# A fitted model's guesses for materials that may not exist (not simulated directly)

When La8InSn14As4Pd2 (I4/mmm) is calculated with ML-r2SCAN, the E_form is -0.8 eV/atom. When InS(100) on top of SrAl4O7(001) is calculated with ML-r2SCAN+rVV10 (remark: this method failed a lab check), the work of separation (WoS) is 0.8 J/m2. We ran ML-r2SCAN on triclinic Sc2Zr5Y2GdIO17(10-1) surface (P-1) (from the bulk band edges) and found that its ionization energy is 5.6 eV. We ran ML-r2SCAN+rVV10 on K and Sn on each other's sites in KSn2Br5 (I4/mcm) (charge: 0) and found that its total energy change on exchanging the positions of two nearby atoms is 0.2 eV. When Os4Al4Si3 (P-4c2) is calculated with ML-r2SCAN, the E_form is -0.5 eV/atom. We ran ML-HSE06 on rhombohedral TcMgF6 (R-3) and found that its predicted band gap Eg is 4.3 eV. When MgZnS2 (Pna21) is calculated with ML-r2SCAN+rVV10, the ε(0) is 7. When a film of ZrMo2(110) on BeSiN2(010) is calculated with ML-r2SCAN+rVV10 with HSE06 band edges (remark: this method failed a lab check), the φBn is 3.2 eV. We ran ML-HSE06 on melt-quenched amorphous arsenic-tellurium-selenium (16 at.% As, 53 at.% Te and 31 at.% Se) (remark: a learned potential made the glass) and found that its predicted electronic band gap ignoring tail states is 1.4 eV. We ran ML-r2SCAN+rVV10 with HSE06 band edges on a film of Zr2InN(0001) on MgGeP2(110) (remark: this method failed a lab check) and found that its φBn is 0.6 eV. We ran ML-RPBE on a (100) slab of cubic VC (vanadium carbide) (Fm-3m) and found that its RPBE adsorption energy of C is 3.1 eV. We ran an ML model of a dielectric-dependent hybrid+SOC on a β-Al0.25In0.5Ga1.25O3/β-Ga0.75Al1.25O3 heterostructure (substrate: β-Al1.5Ga0.5O3(−201)) (remark: this method failed a lab check) and found that its band offset VBM(β-Al0.25In0.5Ga1.25O3) − VBM(β-Al1.25Ga0.75O3) is 0.7 eV. When trigonal Li2RbFrTe2 (P-3m1) is calculated with ML-r2SCAN+rVV10, the average electron effective mass is 0.3 m_e. When a film of RuAl2(101) on RhF3(0001) is calculated with ML-r2SCAN+rVV10 with HSE06 band edges, the band offset VBM(RuAl2) − VBM(RhF3) is 2.6 eV. When Ni diffusion via vacancies in tetragonal TiNiN2 (P4/mmm) (path: the easiest) is calculated with ML-r2SCAN on a learned potential's paths, the activation energy for migration is 1.9 eV. When a (001) slab of monoclinic BeP2 (beryllium diphosphide) (C2/c) (from the bulk band edges) is calculated with ML-HSE06, the ionization energy is 5.3 eV. We ran ML-HSE06 on a Cl atom occupying an O lattice site in monoclinic MoVKO6 (Cc) (remark: further charges may be stable) and found that its transition level ε(1+/0) measured from the VBM is 2.6 eV. When Mo3Ga/O-terminated diamond(001) is calculated with ML-r2SCAN, the areal energy density of the interface is -1.5 J/m2. We ran ML-r2SCAN+rVV10 on cubic Se3PbO (Pm-3m) and found that its compression modulus is 71 GPa. When Au2S (2L) is calculated with ML-r2SCAN+rVV10 (remark: this method failed a lab check), the reversible work of separation per unit interface area is 0.36 J/m2. We ran ML-r2SCAN on Pt2Si/CdSe(000-1) and found that its areal energy density of the interface is 1.1 J/m2. When orthorhombic MgPrCsTe3 (Cmcm) is calculated with ML-r2SCAN+rVV10, the shear modulus μ is 11 GPa. When Mn15FeCo2Pt (P42/mmc) is calculated with ML-r2SCAN, the predicted band gap Eg is 0.0 eV. When TiN(001) on Ca-ended CaSnO3(010) (orthorhombic perovskite structure) is calculated with ML-r2SCAN+rVV10 with HSE06 band edges, the φBn is -0.2 eV. When a film of LiGa(110) on rhombohedral LaAlO3(10-14) is calculated with ML-r2SCAN+rVV10 with HSE06 band edges (remark: this method failed a lab check), the φBn is 1.2 eV. When Pb(001) on NaCl(001) (rock salt structure) is calculated with ML-r2SCAN+rVV10 with HSE06 band edges, the φBn is 2.9 eV. When a Hg-on-Co antisite defect in tetragonal GaHg2CoS4 (I-4) (optimal growth conditions for forming the defect) is calculated with ML-r2SCAN with HSE06 band edges (remark: further charges may be stable), the formation energy for EF in the middle of the band gap is 0.2 eV. When Hg2SnI2 (Cmmm) is calculated with ML-r2SCAN+rVV10, the predicted band gap Eg is 0.0 eV. When orthorhombic Co3Hf13B4N5 (Cmcm) is calculated with ML-r2SCAN, the E_form is -1.2 eV/atom. We ran ML-r2SCAN+rVV10 on K2MgH4(001) on top of Li2Te(111) (remark: this method failed a lab check) and found that its work of separation (WoS) is 0.4 J/m2. When triclinic KY(SO4)2 (potassium yttrium sulfate) (P-1) is calculated with ML-HSE06, the high-frequency relative permittivity is 2.5. When Ga(010) on Al2O3(100) (β-gallia structure) is calculated with ML-r2SCAN+rVV10 (remark: this method failed a lab check), the interfacial cleavage energy is 0.3 J/m2.